Estimated by a model fitted to DFT

| crystal | functional | remark | work of separation [J/m²] |
|---|---|---|---|
| Fm-3m HgPo(110) on R-3c LaCuO3(11-20) | ML-estimated r²SCAN+rVV10 | - | 1.3 |
| hexagonal Ti₃Se₄ (112̄0)/tetragonal AgInSe₂ (101) stack | ML-estimated r²SCAN+rVV10 | this method failed a lab check: work of separation | 0.39 |